Calculated results with some random noise added

Formula  Space group  System  Theory  Remark  Result
monoclinic HfO2  P21/c  C on O's site next to W on Hf's site  approximate HSE06  the host may rearrange around C_O–W_Hf(+4); C_O–W_Hf can rearrange into a lower defect  transition level ε(4+/2+) measured from the VBM 2.02 eV
monoclinic ZrO2  P21/c  Ca on Zr's site next to Sc on Zr's site  approximate HSE06  -  complex binding energy (energy released on pairing) for Ca_Zr′′ + Sc_Zr′ ⇌ (Ca_Zr-Sc_Zr)′′′ -0.22 eV
B4 ZnO  -  (In_Zn + V_Zn) complex  approximate HSE06  -  transition level ε(0/-) measured from the VBM 0.82 eV
wurtzite GaN  -  (Mn_Ga + Liᵢ) complex  approximate HSE06  -  complex binding energy (energy released on pairing) for Mn_Ga× + Liᵢ• ⇌ (Mn_Ga-Liᵢ)• 0.3 eV
InP  F4̄3m, #216  vanadium diffusing interstitially, zinc-blende, +3 charge state, unpaired electrons: 2  approximate r2SCAN  The program warned of excitonic_instability at the lowest form or on the highest hop, so an electronic state may not be the lowest  E_mig for 3D diffusion 1.39 eV
beta-Ga₂O₃  C2/m, #12  (Be_Ga + Ti_Ga) complex  approximate HSE06  the host may rearrange around Be_Ga–Ti_Ga(+2)  complex binding energy (energy released on pairing) for Fermi level at the host's own trapped hole's level -0.08 eV
Si  Fd-3m  As migration by the interstitial mechanism, diamond-cubic, charge -1  approximate r2SCAN  -  E_mig for 3D diffusion 0.24 eV
HfZrO4  Pc  Ta on Hf's site next to Y on Zr's site, an ordered alloy  approximate HSE06  some electrons of Ta_Hf–Y_Zr(-5) may be the host's own; Ta_Hf–Y_Zr(-5) may not be converged; some electrons of Ta_Hf(-4) may be the host's own  complex binding energy (energy released on pairing) for Ta_Hf′′′′ + Y_Zr′ ⇌ (Ta_Hf-Y_Zr)′′′′′ -0.92 eV
α-quartz SiO2  P3221  B on Si's site next to Mg on Si's site  approximate HSE06  the host may rearrange around Mg_Si(0)  complex binding energy (energy released on pairing) for neutral pair from neutral constituents 2.68 eV
4H-SiC  -  (Cl_C + P_C) complex  approximate HSE06  at or just beyond a band edge in HSE06  transition level ε(-/2-) measured from the VBM 3.28 eV
rutile TiO₂  -  (F_O + V_O) complex  approximate HSE06  sensitive to the host's soft mode  complex binding energy (energy released on pairing) for Fermi level at the host's own trapped electron's level -0.23 eV
zinc-blende GaAs  F4̄3m, #216  (C_As + Cu_Ga) complex  approximate HSE06  C_As–Cu_Ga(0) may not be converged  transition level ε(0/-) measured from the VBM 0.3 eV
beta-Si₃N₄  -  (P_Si + Hᵢ) complex  approximate HSE06  -  transition level ε(0/2-) measured from the VBM 4.23 eV
alpha-Al₂O₃  R3̄c, #167  (C_Al + Ca_Al) complex  approximate HSE06  -  transition level ε(0/-) measured from the VBM 5.23 eV
h-BN  P63/mmc  vacancy of B next to interstitial H  approximate HSE06  v_B can rearrange into a lower defect  complex binding energy (energy released on pairing) for neutral pair from neutral constituents 5.04 eV
AlN  P6₃mc, #186  Br diffusing interstitially, wurtzite, +1 charge state  approximate r2SCAN  In r2SCAN another form that isn't compact lies up to 0.2 eV below the one that the barrier counts from  E_mig for 3D diffusion 1.72 eV
cubic In₂O₃  -  (Hf_In + Hᵢ) complex  approximate HSE06  -  complex binding energy (energy released on pairing) for Hf_In• + Hᵢ• ⇌ (Hf_In-Hᵢ)•• -0.11 eV
CdTe  F-43m  Zn migration by the interstitial mechanism, zinc-blende, charge +2  approximate HSE06  -  E_mig for 3D diffusion 0.69 eV